Estimates for ideal, clean interfaces

estimated r²SCAN+rVV10 gives a film of Li3PO4(100) [Pnma] on RuSb2(010) [Pnnm] a work of separation of 0.34 J/m2.

estimated r²SCAN+rVV10 gives a film of FeCo(110) [Pm-3m] on ZrCoBi(110) [F-43m] (remark: this method failed a lab check: work of separation) a work of separation of 3.18 J/m2.

estimated r²SCAN+rVV10 predicts that LiNbO3(11−20) covered by Ag(111) (remark: this method failed a lab check: a work of adhesion's change between two substrates) has a work of separation of 0.61 J/m2.

estimated r²SCAN+rVV10 gives a film of Co(0001) [P63/mmc] on ZrO2(110) [P21/c] (remark: this method failed a lab check: work of separation) a work of separation of 1.28 J/m2.

estimated r²SCAN+rVV10 gives a film of Be(10-11) [P63/mmc] on Pd13Te3(100) [Fd-3m] a work of separation of 3.66 J/m2.

estimated r²SCAN+rVV10 gives I4/mmm NbGa3(001) on P6/mmm ScB2(10-11) a work of separation of 2.68 J/m2.

estimated r²SCAN+rVV10 gives Cmc21 Rb2Se3(110) on I41/a SrMoO4(101) a work of separation of 0.47 J/m2.

estimated r²SCAN+rVV10 predicts that a film of RbO(001) [Immm] on KMgF3(100) [Pm-3m] has a work of separation of 0.26 J/m2.

estimated r²SCAN+rVV10 gives a film of FeAl3Si2(100) [Pbcn] on FeSe2(001) [Pnnm] (remark: this method failed a lab check: work of separation) a work of separation of 1.91 J/m2.

estimated r²SCAN+rVV10 gives P6/mmm TaB2(10-12) on F-43m ZnTe(110) (remark: this method failed a lab check: work of separation) a work of separation of 1.54 J/m2.

estimated r²SCAN+rVV10 gives a film of Cu3Al(001) [Pmmn] on Mg(0001) [P63/mmc] a work of separation of 2.1 J/m2.

estimated r²SCAN+rVV10 predicts that Pm-3m TiRe(111) on F-43m ZnS(111)A (remark: this method failed a lab check: work of separation) has a work of separation of 2.69 J/m2.